Surrogate-model predictions

## cubic ZrRu(110)/α-Ta(110) stack
surrogate r2SCAN+rVV10 results
work of separation: 5.28 J/m²